Machine-learning estimates, not calculations

{"formula": "Si", "sg": "Fd-3m", "case": "F migration by the vacancy mechanism, diamond-cubic, on Si's site, paired with a vacancy of Si, charge +1", "xc": "ML-predicted r2SCAN", "migration barrier [eV]": 2.64}
{"formula": "SiC", "sg": "F-43m", "case": "Au on the C site paired with a C vacancy [-1], 3C", "xc": "surrogate HSE06", "migration energy [eV]": 5.52}
{"formula": "BeO", "sg": "P63mc", "case": "interstitial P diffusion, wurtzite, charge +1", "xc": "ML-HSE06", "migration barrier [eV]": 1.67}
{"formula": "Si3N4", "sg": "P63/m", "case": "Cr on interstitial sites with charge 0, β-phase", "xc": "ML-estimated HSE06", "diffusion barrier [eV]": 0.43}
{"formula": "Ga2O3", "case": "N interstitial [0], β-phase", "xc": "ML-estimated r2SCAN", "migration barrier [eV]": 1.22}
{"formula": "monoclinic ZrO2", "case": "-4 state of Zn_Zr–V_Zr pair", "xc": "estimated r2SCAN", "rate-limiting migration barrier [eV]": 2.59}
{"formula": "Al2O3", "case": "Ta_int, q = 0, corundum", "xc": "ML-estimated r2SCAN", "long-range migration barrier [eV]": 2.19}
{"formula": "ZrN", "sg": "Fm-3m", "case": "I migration by the vacancy mechanism, rock-salt, on N's site, paired with a vacancy of N", "xc": "ML-estimated r2SCAN", "energy barrier for diffusion (excluding formation) [eV]": 4.09}
{"formula": "LiTaO3", "sg": "R3c", "case": "interstitial Pd atom carrying total charge 0, rhombohedral", "xc": "surrogate r2SCAN", "migration barrier [eV]": 0.8}
{"formula": "ZnSe", "sg": "F-43m", "case": "substitutional P on the Se sublattice diffusing with a Se vacancy in charge state +1, zinc-blende", "xc": "surrogate HSE06", "kinetic barrier to long-range diffusion [eV]": 1.67}
{"formula": "bulk 2H-WS2", "case": "As interstitial in charge state -1", "xc": "ML-predicted r2SCAN", "migration barrier [eV]": 0.99}
{"formula": "Y3Al5O12", "case": "Sb interstitial with charge +3, garnet", "xc": "estimated HSE06", "kinetic barrier to long-range diffusion [eV]": 1.48}